| Compound | Method | Remark | Electron barrier from 4H-SiC into Ti0.6Hf0.4O1.71N0.19 [eV] |
|---|---|---|---|
| 4H-SiC with an amorphous Ti0.6Hf0.4O1.71N0.19 overlayer | ML-r²SCAN with hybrid band edges | a learned potential made the glass; this method failed a lab check | -0.36 |